Predictions of a model fitted to DFT for possibly hypothetical materials (not simulated directly).

ML-DD-RSH-CAM with spin-orbit coupling run on Ba3HfSe5 (C2/m) finished: predicted band gap = 2.08 eV
ML-hybrid DFT (HSE06) run on LiZnScWN4 (Pc) finished: predicted band gap = 3.76 eV
ML-hybrid DFT (HSE06) run on Eu2H3Cl (P-3m1) finished: predicted band gap = 1.19 eV
ML-hybrid DFT (HSE06) run on MgPd3O7 (Pnma) finished: predicted band gap = 2.45 eV
ML-hybrid DFT (HSE06) run on K2CuNbS4 (P-1) finished: predicted band gap = 2.87 eV
ML-hybrid DFT (HSE06) run on C18H26SbN4O8Te2 (P-1) finished: predicted band gap = 2.62 eV
ML-HSEsol run on Sn15MgTe16 (Im-3m) finished: predicted band gap = 0.00 eV
ML-hybrid DFT (HSE06) run on CsAg2TaTe4 (Ama2) finished: predicted band gap = 1.89 eV
ML-HSE06 with spin-orbit coupling run on Bi2Sn3O9 (P-1) finished: predicted band gap = 3.47 eV
ML-hybrid DFT (HSE06) run on Li5VO(TaO4)2 (Ibam) finished: predicted band gap = 2.98 eV
ML-GW (G0W0@r2SCAN) run on Rb2TlAlSe2S2 (C2) finished: predicted band gap = 3.20 eV
ML-hybrid DFT (HSE06) run on O24H26N8 (P-1) finished: predicted band gap = 4.55 eV
ML-hybrid DFT (HSE06) run on CaPtN (Cmc2_1) finished: predicted band gap = 0.00 eV
ML-hybrid DFT (HSE06) run on C20H14At2F4O2 (P-1) finished: predicted band gap = 3.68 eV
ML-G0W0 with spin-orbit coupling run on Ho3RhO6 (R-3) (remark: 4f levels left out) finished: predicted band gap = 3.80 eV
ML-hybrid DFT (HSE06) run on Sr6YSc(AlO3)6 (R-3) finished: predicted band gap = 5.87 eV
ML-hybrid DFT (HSE06) run on Na2HfSeS2 (C2/m) finished: predicted band gap = 2.72 eV
ML-hybrid DFT (HSE06) run on CuBe4AlO6 (P6_3/mmc) finished: predicted band gap = 4.40 eV
ML-hybrid DFT (HSE06) run on Ag2Ta6N5 (P-3m1) finished: predicted band gap = 0.00 eV
ML-hybrid DFT (HSE06) run on La3GaSbTe5 (C2/c) finished: predicted band gap = 0.00 eV
ML-hybrid DFT (HSE06) run on Na3SiTe3 (C2/m) finished: predicted band gap = 2.47 eV
ML-hybrid DFT (HSE06) run on C16H16N6O8 (P2_1/c) finished: predicted band gap = 3.26 eV
ML-hybrid DFT (HSE06) run on Ag2Sc2CeS6 (C2/m) finished: predicted band gap = 1.74 eV
ML-GW (G0W0@HSE06) run on CuHg2InSe4 (Pmmn) finished: predicted band gap = 0.32 eV
ML-hybrid DFT (HSE06) run on IrAsP (P2_1/c) finished: predicted band gap = 1.40 eV
ML-hybrid DFT (HSE06) run on RbGdP4W2O18 (P-1) finished: predicted band gap = 4.25 eV
ML-hybrid DFT (HSE06) run on TlAgNpS3 (P2_1) finished: predicted band gap = 1.73 eV
ML-hybrid DFT (HSE06) run on GaAl7W12O48 (P1) finished: predicted band gap = 5.87 eV
ML-hybrid DFT (HSE06) run on Rb2RuF6 (P6_3mc) finished: predicted band gap = 2.49 eV
ML-hybrid DFT (HSE06) run on Nb2O5 (Cmcm) finished: predicted band gap = 4.08 eV
ML-hybrid DFT (HSE06) run on H40Br3N30Cl2 (Pm) finished: predicted band gap = 1.91 eV
ML-hybrid DFT (HSE06) run on CsTi6SnBi3 (C2/m) finished: predicted band gap = 0.00 eV